Machine-learning estimates, not calculations

{"formula": "tetragonal V3B2 (100) on top of rhombohedral CaSnF6 (01-12)", "xc": "surrogate r²SCAN+rVV10", "remark": "this method failed a lab check: work of separation", "ideal work of separation [J m-2]": 2.42}
{"formula": "orthorhombic ZrSi (111) on top of monoclinic Pd5B2 (100)", "xc": "surrogate r²SCAN+rVV10", "ideal work of separation [J m-2]": 3.36}
{"formula": "cubic Si (110) on top of rhombohedral PrAlO3 (01-12)", "xc": "surrogate r²SCAN+rVV10", "ideal work of separation [J m-2]": 1.62}
{"formula": "cubic NbIr3 (110) on top of trigonal BaMg2P2 (0001)", "xc": "surrogate r²SCAN+rVV10", "remark": "this method failed a lab check: work of separation", "ideal work of separation [J m-2]": 3.35}
{"formula": "P63/mmc Ru2B3(10-10) on C2/m AlWO4(20-1)", "xc": "surrogate r²SCAN+rVV10", "remark": "this method failed a lab check: work of separation", "ideal work of separation [J m-2]": 1.97}
{"formula": "P63/mmc Hf2S(0001) on P6/mmm SrAg5(10-10)", "xc": "surrogate r²SCAN+rVV10", "ideal work of separation [J m-2]": 2.67}
{"formula": "orthorhombic PtGe2 (110) on top of cubic MgPd (100)", "xc": "surrogate r²SCAN+rVV10", "ideal work of separation [J m-2]": 2.74}
{"formula": "cubic PrHg (110) on top of cubic GaP (110)", "xc": "surrogate r²SCAN+rVV10", "remark": "this method failed a lab check: work of separation", "ideal work of separation [J m-2]": 1.87}
{"formula": "cubic HoRh (111) on top of cubic FeNi3 (111)", "xc": "surrogate r²SCAN+rVV10", "ideal work of separation [J m-2]": 3.54}
{"formula": "orthorhombic Fe3Al2Si4 (010) on top of orthorhombic K2S3 (100)", "xc": "surrogate r²SCAN+rVV10", "remark": "this method failed a lab check: work of separation", "ideal work of separation [J m-2]": 1.91}
{"formula": "hexagonal TiSe (10-10) on top of tetragonal Ta5Si3 (110)", "xc": "surrogate r²SCAN+rVV10", "ideal work of separation [J m-2]": 2.51}
{"formula": "cubic YSb (100) on top of cubic NdMg2 (111)", "xc": "surrogate r²SCAN+rVV10", "ideal work of separation [J m-2]": 1.38}